Neural-network predictions for possibly hypothetical materials (not calculations).

Calculations on a (001)-oriented surface of SnZnCuLiTe4 [#82] with ML-r2SCAN+rVV10 yield a surface energy γ of 0.5 J/m^2.

With ML-r2SCAN meta-GGA, we obtain for GdPb2SbO6 [#12] a predicted Eg of 2.8 eV.

Calculations on amorphous La0.8Sm0.2O1.5 on GaAs with ML-r2SCAN with hybrid band edges (remark: a learned potential made the glass; this method failed a lab check; 4f levels left out) yield a conduction band discontinuity (insulator relative to the semiconductor) of 1.9 eV.

Calculations on Cmce P(010) on Fd-3m Ge(100), fit 2 with ML-r2SCAN+rVV10 with HSE06 band edges yield a VBO (film − the substrate) of 0.0 eV.

Calculations on a (210)-oriented surface of CoMnLiGe [#216] with ML-r2SCAN meta-GGA yield an electron work function of 3.5 eV.

With ML-r2SCAN+rVV10, we obtain for a HoTl (110)/ZnTe (110) stack (remark: this method failed a lab check) a work of separation per unit area of 1.1 J/m^2.

Calculations on TiN(001) on LaInO3(010) (orthorhombic perovskite structure) with ML-r2SCAN+rVV10 with HSE06 band edges yield a barrier height ΦBn of 1.0 eV.

Calculations on a (20-21)-oriented surface of Au6Rh3Ga4Mg8 [#194] with ML-r2SCAN meta-GGA yield a surface energy γ of 1.1 J/m^2.

With ML-r2SCAN meta-GGA, we obtain for Zn3Li [#62] a Drude plasma energy ħΩ_p of 6.0 eV.

Calculations on C18H8F16Br2N4 [P-1] with ML-HSE06 hybrid DFT yield a predicted Eg of 4.0 eV.

With ML-r2SCAN meta-GGA, we obtain for a (001)-oriented surface of Mo7Hf [#12] an electron work function of 4.0 eV.

With ML-r2SCAN meta-GGA, we obtain for NiZnAl4 [P4/nbm] a Drude plasma energy ħΩ_p of 6.5 eV.

Calculations on Al4In2CoBa [#123] with ML-r2SCAN meta-GGA yield an intrinsic resistivity at 300 K of 20 μΩ·cm.

Calculations on Cu (001) bonded to Ti2N (111) (anti-rutile structure) with ML-r2SCAN+rVV10 (remark: this method failed a lab check) yield an interface separation energy of 2.9 J/m^2.

Calculations on BeLa3CN2 [#123] with ML-r2SCAN meta-GGA yield a bulk modulus K of 113 GPa.

Calculations on C18H17F3N2 [Pmn21] with ML-HSE06 hybrid DFT yield a high-frequency dielectric constant of 2.6.